Estimates from a network trained on simulations for known or invented materials (not calculations):

Calculations on interstitial S in Y2ZrS5 (space group Cmcm) with ML-DFT-HSE06 (remark: further charges may be stable) yield a (0/+) defect level above the top of the valence band of 0.43 eV.
With ML-r2SCAN with HSE06 band edges, we obtain for a missing O atom (v$_{O}$) in Ca$_{3}$Lu$_{3}$In$_{2}$Bi$_{3}$O$_{15}$ (space group Pca2$_{1}$) (remark: further charges may be stable) a (0/+) defect level above the top of the valence band of 2.29 eV.
Calculations on H in an interstitial position (H$_{i}$) in RhGeTe (space group Pbca) with ML-DFT-HSE06 (remark: further charges may be stable) yield a (0/+) defect level above the top of the valence band of 0.62 eV.
Calculations on W on Sb's site in BaSb2O6 (space group P-31m) with ML-DFT-HSE06 (remark: further charges may be stable) yield a (0/+) defect level above the top of the valence band of 3.59 eV.